Working with Bi3Li? Remember its ML-estimated elastic constant C33 is 83 GPa. Working with SbS3? Remember its ML-estimated elastic constant C33 is 40.7 GPa.